Please note that all values here are machine-learned estimates of the indicated method's results, not actual calculations or measurements. Some random noise has been added.

Question: For the F interstitial sitting between the Y5Ge3 film and the Si(001) surface (remark: an idealized interface), what is the dopant segregation energy (best interface site relative to the semiconductor interior, negative if the interface is preferred) in ML-predicted r2SCAN? Answer: -1.6 eV.
Going by ML-predicted r2SCAN, the segregation energy (minimum dopant energy over interface sites minus its energy within the semiconductor) for the F_i defect at the junction of Zr5Ge3 and Si(001) (remark: an idealized interface) should be about -1.75 eV.
For the segregation energy (best interface site versus semiconductor bulk, negative values favour pile-up) of Ga occupying one Si site at the junction of CuAl (relaxed from COD 9017528) and Si(001) (remark: an idealized interface), ML-predicted r2SCAN yields -1.09 eV.
With ML-predicted r2SCAN, the bulk-to-interface segregation energy for an extra Hf atom between lattice sites at the Nb/Si(110) interface (remark: an idealized interface) is about -2.43 eV.
Q: What is the ML-predicted r2SCAN interfacial dopant segregation energy for Be at a site normally held by Si at the interface of Si(001) with an overlayer of ScCu (remark: an idealized interface)? A: -2.6 eV.
